compound & space group & method & RMS Fermi velocity [×10⁵ m/s] \\
\hline
Mg$_5$Pd$_4$Se & P4/mmm & ML-r²SCAN & 7.61 \\
K$_3$LuSiNi$_2$Pd$_6$ & P2/m & ML-r²SCAN & 3.01 \\